{"formula": "Re4BaSi4", "sg": "I4/m", "case": "(3 1 0) surface", "xc": "ML-r²SCAN", "WF [eV]": 4.0}